Within ML-r²SCAN, KNb5O13 (Pbcm) is found to have a bulk modulus of 73 GPa.
Within ML-r2SCAN+rVV10, glassy Al0.87Y0.13O1.5 (remark: a learned potential made the glass) is found to have a density of 3.48 g/cm³.
Within ML-r2SCAN+rVV10, C12H22O4 (P-1) is found to have a bulk modulus of 13.7 GPa.
glassy Ga41S45Si14 was studied in ML-r²SCAN (remark: a learned potential made the glass), where its static dielectric constant equals 12.7.
Within ML-r²SCAN, glassy Sn0.35Ga0.26Mg0.21Si0.18O1.66 (remark: a learned potential made the glass) is found to have a static dielectric constant of 11.0.
Within ML-r²SCAN, LaAu (Pm-3m) is found to have a shear modulus of 19.5 GPa.
amorphous Se79Nb17La4 oxide was studied in ML-r2SCAN with HSE06's shift (remark: a learned potential made the glass; this method failed a lab check), where its estimated Tauc gap equals 4.09 eV.
Within ML-r2SCAN with hybrid band edges, La0.7Al0.3O1.5/1L MoS2 (remark: a learned potential made the glass; this method failed a lab check) is found to have an electron barrier of 3.65 eV.
The (111) surface of Ru6In2O (C2/m) was studied in ML-r²SCAN, where its work function equals 4.50 eV.
Within ML-r²SCAN, Sr3Hg3P4O16 (Pm) (at 300 K) is found to have an isotopically pure lattice thermal conductivity of 0.99 W/(m K).
amorphous Ta61Y31Si8 oxide was studied in ML-r2SCAN+rVV10 (remark: a learned potential made the glass), where its Young's modulus equals 96 GPa.
tetragonal NbAs(101)/cubic ZnS(110) was studied in ML-r2SCAN+rVV10 with HSE06 band edges (remark: this method failed a lab check), where its electron barrier equals 1.22 eV.
Within an ML model of a dielectric-dependent hybrid + SOC, the Ba0.5Pb0.5SnO3/BiAl0.25Sc0.75O3 heterojunction grown on GdScO3(001) (remark: this method failed a lab check) is found to have an electron barrier from the first layer into the second of 1.00 eV.
Within ML-r²SCAN, the (310) face of La4TaN5 (I4/m) is found to have a surface energy of 0.77 J/m².
Within ML-r2SCAN+D4, Sc3BSe6 (Cmc21) is found to have a mean lattice thermal conductivity with one isotope of each element at 300 K by the Boltzmann equation in r2SCAN of 2.14 W/(m K).
Within ML-r²SCAN, neutral v_O in V2Te2O11 (P21/c) (O-rich) is found to have a defect formation energy of 1.44 eV.
a film of B1 LiF(100) on cubic BeS(110) was studied in ML-r2SCAN+rVV10 with HSE06 band edges, where its valence offset (film less substrate) equals -3.98 eV.
Neutral V_O in CeTiO4 (I41/a) (O-rich) was studied in ML-r²SCAN, where its defect formation energy equals 3.92 eV.
Within ML-PBEsol, the (100) face of GeO2 (Fdd2) is found to have a surface energy of 0.82 J/m².
Within ML-r2SCAN+rVV10 with HSE06 band edges, 1L phosphorene in contact with Ru(0001) (remark: this method failed a lab check) is found to have an electron barrier of 0.51 eV.
Within ML-r²SCAN, the (010) surface of Sr5Al10Si14O48 (P1) (from the bulk band edges) is found to have an ionization potential of 7.04 eV.
AlGaAs2(110) covered by IrSn was studied in ML-r2SCAN with HSE06 band edges (remark: this method failed a lab check), where its electron barrier equals 0.98 eV.
Within ML-r2SCAN+rVV10 with HSE06 band edges, V_K in K5CuSb2 (R-3m) (in the growth that favours it most) (remark: further charges may be stable) is found to have a formation energy with Fermi level in mid gap of 0.38 eV.
Within ML-r2SCAN with HSE06's shift, amorphous Ge18Sb17Te57Se8 (remark: a learned potential made the glass; this method failed a lab check) is found to have an estimated Tauc gap of 0.64 eV.